Surrogate-model predictions for materials that may not exist (not simulated directly).

- β-Al1.5In0.25Ga0.25O3/β-Al0.75Ga1.25O3 on β-Ga2O3(−201): an ML model of a dielectric-dependent hybrid with spin–orbit coupling (remark: this method failed a lab check) electron barrier from the first layer into the second -0.44 eV
- β-(AlxGa1−x)2O3 (x = 0.375)/β-AlGaO3 heterojunction, coherently strained to (001)-oriented β-Al1.5In0.5O3: an ML model of a dielectric-dependent hybrid with spin–orbit coupling (remark: this method failed a lab check) electron barrier from the first layer into the second 0.27 eV